Estimates, from a fitted model

# ML-estimated refractive index; ML-estimated melting temperature [kelvin]; ML-estimated incompressibility [GPa]; ML-estimated energy of formation [eV/atom]
WMnF₆ | 1.50 897 16.4 -2.7
ZnTiSe₃ | 3.20 1228 42.9 -1.0
NiGeO3 | 2.02 1886 203 -1.7
RbTb₀.₉₉₅Er₀.₀₀₅F₄ | 1.46 1299 55 -4.0
NaRbSO₄ | 1.50 1034 35.1 -2.1
Be₂Cr₃H₈Nb₂O₁₂ | 1.99 1114 76 -1.9
Au₂CaS₄ | 2.87 1026 45.5 -0.67
NbAgP₂O₈ | 1.85 1213 51 -2.3
SrMgV2O7 | 1.91 1315 67 -2.8
V₃NdO₉ [C222₁] | 2.04 1300 69 -2.7
Mn2S5Sn | 2.80 1207 47.5 -0.76
CaFePbF6 | 1.57 1134 66 -3.0
TlAlS₂ | 2.51 1148 33.2 -1.0
Zn0.8Sn1.2N2 | 2.69 1508 134 -0.09
TiSmSbO₆ | 2.09 1947 145 -2.9
SrH₂Br₂O₇ | 1.68 657 32.4 -0.8
CdNbTe₃H | 3.53 945 35.8 -0.39